La3Pd2ZnIn3 (P-62m), neutral La vacancy, La-rich
functional: ML-r²SCAN
ΔEf: 3.06 eV

Tm2PbSe (thulium lead selenide) (No. 166), neutral selenium vacancy, selenium chemical potential at its upper limit
functional: ML-r²SCAN+rVV10
ΔEf: 5.04 eV

BaGeTeO6 (No. 149), neutral oxygen vacancy, oxygen chemical potential at its upper limit
functional: ML-r²SCAN
ΔEf: 3.02 eV

In2Ga3O7 (indium gallium oxide) (No. 194), neutral oxygen vacancy, oxygen chemical potential at its upper limit
functional: ML-r²SCAN
ΔEf: 3.37 eV

Cu5Te4 (copper telluride) (No. 99), neutral copper vacancy, copper chemical potential at its upper limit
functional: ML-r²SCAN
ΔEf: 0.12 eV

Ba3CaTi4O12 (I4mm), neutral Ca vacancy, Ca-rich
functional: ML-r²SCAN
ΔEf: 9.17 eV

Ca2CuZn2P3 (calcium copper zinc phosphide) (No. 194), neutral zinc vacancy, zinc chemical potential at its upper limit
functional: ML-r²SCAN
ΔEf: 0.72 eV

CaY2Se3 (calcium yttrium selenide) (No. 164), neutral selenium vacancy, selenium chemical potential at its upper limit
functional: ML-r²SCAN
ΔEf: 4.64 eV